At the ML-HSE06 with spin–orbit coupling level, Si0.53125Ge0.46875/Si0.125Ge0.75Sn0.125 on Si0.75Ge0.25(001) (remark: this method failed a lab check) shows a hole barrier from the first layer into the second of -0.70 eV. According to ML-HSE06 hybrid DFT, the (10-11) surface of NaHoSe2 (R-3m) (from the bulk band edges) (remark: 4f levels left out) has an ionization potential of 5.45 eV. At the ML-r2SCAN meta-GGA level, TaZnAsO6 (P312) shows a hole mass of 2.36 m_e. According to ML-r2SCAN meta-GGA, the dilute limit of Mn doping in niobium has a heat of solution from its element of 0.19 eV. According to ML-r2SCAN meta-GGA, Cr3Rh on amorphous HfO2 (remark: a learned potential made the glass; this method failed a lab check) has an effective work function of 4.08 eV. At the ML-r2SCAN+rVV10 with HSE06 band edges level, BeS(111)A [F-43m] covered by TiSi2(010) [Cmcm], coincidence cell 3 (remark: this method failed a lab check) shows an electron barrier of 1.37 eV. According to ML-r2SCAN+rVV10, amorphous Lu52Al48 oxide (remark: a learned potential made the glass) has a Young's modulus of 127 GPa. According to ML-HSE06 hybrid DFT, As-site C in Ga2CsAs2 (P2/m) (remark: further charges may be stable) has a transition level above valence band (0/-1) of 0.10 eV.